ML estimates for real and hypothetical materials

With ML-r2SCAN, we obtain for Hf3Th3Sn2Te7Se7 in P21 a shear modulus G of 14 GPa.
Calculations on AgScP2Se6 in P-31c, no. 163 with ML-r2SCAN yield a shear modulus G of 13 GPa.